{"formula": "Ca3MoO6", "sg": "R-3", "xc": "ML-r²SCAN", "isochoric specific heat capacity (298 K) [J/g·K]": 0.627}
{"formula": "ordered ScMg0.5Zn0.5", "sg": "Amm2", "xc": "ML-r²SCAN", "C33 [GPa]": 111}